Estimated by a model fitted to DFT

Cmcm NiB(010) on Cmcm ScGe(001)
functional: ML-r2SCAN+rVV10
work of separation: 2.38 J/m^2

TmMg(100) on a CoPt(001) substrate
functional: ML-r2SCAN+rVV10
work of separation: 4.48 J/m^2

K(110) on HfO2(110) (polar orthorhombic hafnia structure)
functional: ML-r2SCAN+rVV10
remark: this method failed a lab check: a work of adhesion's change between two substrates
work of separation: 0.7 J/m^2

Pm-3m ScRh3(110) on Pnnm PtGe2(010)
functional: ML-r2SCAN+rVV10
work of separation: 3.59 J/m^2

Fm-3m NaI(110) on P63/mmc LiO(10-12)
functional: ML-r2SCAN+rVV10
work of separation: 0.77 J/m^2

Li(111) on a Li₃P(0001) substrate
functional: ML-r2SCAN+rVV10
remark: this method failed a lab check: work of separation
work of separation: 0.82 J/m^2

LaRu₂(110) on a Ti(101̄1) substrate
functional: ML-r2SCAN+rVV10
work of separation: 4.78 J/m^2

TiRe(100) on a VIr₃(110) substrate
functional: ML-r2SCAN+rVV10
work of separation: 5.65 J/m^2

Fm-3m Ag(110) on Pnma LaGaO3(100)
functional: ML-r2SCAN+rVV10
remark: this method failed a lab check: work of separation
work of separation: 0.87 J/m^2

Mo(100) on a Ti₃AlC₂(0001) substrate
functional: ML-r2SCAN+rVV10
work of separation: 4.25 J/m^2

WP₂(021) on a CuAl₂(211) substrate
functional: ML-r2SCAN+rVV10
work of separation: 2.01 J/m^2

Zn(0001)/LiYF₄(101) (scheelite structure)
functional: ML-r2SCAN+rVV10
remark: this method failed a lab check: a work of adhesion's change between two substrates
work of separation: 0.3 J/m^2

cubic CdSe(100) on a cubic GeTe(100) substrate
functional: ML-r2SCAN+rVV10
work of separation: 0.63 J/m^2

Cu₂SnTe₃(121) on a WC(112̄0) substrate
functional: ML-r2SCAN+rVV10
work of separation: 2.23 J/m^2

FeRh(110) on an In₄Se₃(010) substrate
functional: ML-r2SCAN+rVV10
remark: this method failed a lab check: work of separation
work of separation: 1.09 J/m^2

TiC(100) on a HoS(100) substrate
functional: ML-r2SCAN+rVV10
work of separation: 1.4 J/m^2